Machine-learning estimates, not calculations

When Pnma ZrPtGe(100) on Pm-3m SrHg(110) is calculated with estimated r2SCAN+rVV10, the work per unit area to separate the interface into two free surfaces is 1.9 J/m^2. When cubic YbHg(100)/cubic FeSi(110) is calculated with estimated r2SCAN+rVV10 (remark: this method failed a lab check: work of separation), the work per unit area to separate the interface into two free surfaces is 2.8 J/m^2. When Pm-3m YZn(111) on Im-3m V(110) is calculated with estimated r2SCAN+rVV10, the work per unit area to separate the interface into two free surfaces is 3.3 J/m^2. When orthorhombic SrCaSn(100)/tetragonal K2PdCl4(001) is calculated with estimated r2SCAN+rVV10, the work per unit area to separate the interface into two free surfaces is 1.2 J/m^2. When tetragonal InBi(102)/hexagonal Mg(10-10) is calculated with estimated r2SCAN+rVV10, the work per unit area to separate the interface into two free surfaces is 1 J/m^2. We ran estimated r2SCAN+rVV10 on Pbam Ru5Si3(100) on Pm-3m LaMg(100) and found that its work per unit area to separate the interface into two free surfaces is 3.7 J/m^2. We ran estimated r2SCAN+rVV10 on B27-TiB(001)/cubic KCl(100) (remark: this method failed a lab check: work of separation) and found that its work per unit area to separate the interface into two free surfaces is 0.7 J/m^2. We ran estimated r2SCAN+rVV10 on orthorhombic RuAs2(010)/rhombohedral SrCN2(01-12) and found that its work per unit area to separate the interface into two free surfaces is 0.6 J/m^2. When hexagonal PtSb(10-10)/hexagonal TiSe(10-10) is calculated with estimated r2SCAN+rVV10, the work per unit area to separate the interface into two free surfaces is 0.6 J/m^2. When tetragonal Nb5Te4(100)/rhombohedral Sb(0001) is calculated with estimated r2SCAN+rVV10, the work per unit area to separate the interface into two free surfaces is 0.2 J/m^2. We ran estimated r2SCAN+rVV10 on Ca(001) on VSi2(0001) (C40 structure) (remark: this method has passed no lab check, and failed one on pairs that react) and found that its reversible work per unit area to separate the interface into two free surfaces is 1.9 J/m^2. When P63/mmc Mg(0001) on Pnma CuSbS2(001) is calculated with estimated r2SCAN+rVV10 (remark: this method failed a lab check: work of separation), the work per unit area to separate the interface into two free surfaces is 1.1 J/m^2. We ran estimated r2SCAN+rVV10 on trigonal BiPO4(10-10)/monoclinic LaVO4(001) and found that its work per unit area to separate the interface into two free surfaces is 1.1 J/m^2. When tetragonal Ba2ZrO4(001)/wurtz-stannite AgCd2GaS4(100) is calculated with estimated r2SCAN+rVV10, the work per unit area to separate the interface into two free surfaces is 0.8 J/m^2. When tetragonal Zr3Te(110)/tetragonal AgIn5Se8(001) is calculated with estimated r2SCAN+rVV10 (remark: this method failed a lab check: work of separation), the work per unit area to separate the interface into two free surfaces is 3.2 J/m^2. When tetragonal NbPd3(001)/cubic ScPt3(100) is calculated with estimated r2SCAN+rVV10, the work per unit area to separate the interface into two free surfaces is 6 J/m^2.